Estimated by a model fitted to DFT

* CuAu-type In0.5Ga0.5As, nearest-neighbor Zn_Ga–Ni_i pair, ordered arrangement of the alloy atoms: ML-predicted DFT-HSE06 association energy (isolated defects minus complex) for Zn_Ga′ + Ni_i•• -> (Zn_Ga-Ni_i)• 0.78 eV
* InGaZnO4 (P2/m), Ba on Zn's site next to P on In's site, an ordered alloy: ML-DFT-HSE06 association energy (isolated defects minus complex) for Ba_Zn× + P_In•• -> (Ba_Zn-P_In)•• 0.52 eV
* hexagonal lanthanum(III) oxide (No. 164), nearest-neighbor Y_La–Co_i pair: ML-estimated DFT-HSE06 association energy (isolated defects minus complex) for Fermi energy at mid-gap 0.23 eV
* aluminum nitride (AlN), nearest-neighbor Cl_N–Si_Al pair: ML-predicted DFT-HSE06 association energy (isolated defects minus complex) for neutral pair from neutral constituents 1.54 eV
* boron nitride (BN) (No. 216), nearest-neighbor Li_B–O_N pair: estimated DFT-HSE06 association energy (isolated defects minus complex) for Li_B× + O_N• -> (Li_B-O_N)• 1.78 eV
* gallium(III) nitride (GaN), nearest-neighbor Fe_i–O_i pair: surrogate DFT-HSE06 association energy (isolated defects minus complex) for neutral pair from neutral constituents 1.34 eV
* cubic boron arsenide, nearest-neighbor Na_B–Co_i pair: surrogate DFT-HSE06 association energy (isolated defects minus complex) for Na_B× + Co_i• -> (Na_B-Co_i)• 0.77 eV
* monoclinic ZrO2 (P21/c), Sc on Zr's site next to interstitial Zr: ML-DFT-HSE06 association energy (isolated defects minus complex) for Fermi energy at mid-gap 1.49 eV